formula; symmetry; case; theory; remark; result
AlAs/AlAs₀.₀₆₂₅P₀.₉₃₇₅ heterojunction on GaAs(001); -; -; ML-HSE06+SOC; this method failed a lab check; CBO (AlAs₀.₀₆₂₅P₀.₉₃₇₅ − AlAs) -0.42 eV
film of Ho on InP(110); -; -; ML-r²SCAN; -; interfacial energy -3.78 J m⁻²
Ge₅Rh₄; R3; -; ML-HSE; -; estimated band-gap energy 0.00 eV
amorphous Si₀.₆₂Sr₀.₃₁Ta₀.₀₇O₁.₃₉N₀.₂₃; -; -; an ML model of a learned potential; -; volumetric mass density 3.58 g/cm³
1L PdS₂ supported on HfN(100); -; -; ML-r2SCAN+rVV10; -; energy per unit area to separate the interface into unrelaxed slabs 3.61 J m⁻²
largely disordered Mg3Mo on amorphous Al2O3 with 4.5 O/nm² between them; -; -; ML-r²SCAN; a learned potential made the glass; work per unit area to separate the interface without relaxation 2.76 J m⁻²
Bi3SbSe4S4; Cm; neutral S vacancy, S-rich; ML-r2SCAN+rVV10; -; formation enthalpy 1.28 eV
amorphous Fe₇₄Co₁₃S₁₃; -; -; ML-r²SCAN; "a learned potential made the glass; the modulus is about 15% above a fully relaxed glass's"; Young's modulus E 132 GPa
amorphous W₄₄N₄₄Y₁₂ (ρ = 2.972 g/cm³); -; -; ML-r²SCAN; a learned potential made the glass; static dielectric constant 16.1
BiCoNi₂O₇V; P3̄m1; -; ML-HSE; -; clamped-ion dielectric permittivity ε(∞) 5.34
Ti2Ge; P63/mmc; (10-11) surface; ML-r²SCAN; -; electron work function 3.76 eV
Zn0.5625Cd0.4375S0.125Se0.875/In0.4375Al0.5625As on InP(001); -; -; ML-HSE06+SOC; this method failed a lab check; VBO (Zn₀.₅₆₂₅Cd₀.₄₃₇₅S₀.₁₂₅Se₀.₈₇₅ − In₀.₄₃₇₅Al₀.₅₆₂₅As) -0.62 eV
Au(100)/cubic La₂O₃(110); -; -; ML-r2SCAN+rVV10 with HSE06 band edges; this method failed a lab check; Schottky barrier height for electrons 2.83 eV
amorphous In₂O₃-PbO-SnO₂-ZnO (molar ratio 29:38.7:16.8:15.5); -; -; ML-r2SCAN+rVV10; a learned potential made the glass; Young's modulus E 66 GPa
largely disordered Ni₃Tl/a-Al₂O₃; -; -; ML-r²SCAN; a learned potential made the glass; work per unit area to separate the interface without relaxation 0.79 J m⁻²
Ca6Sb2AsP; P21/c; C on Sb's site; ML-DD-RSH-CAM; further charges may be stable; transition level ε(0/-1) measured from the VBM 1.24 eV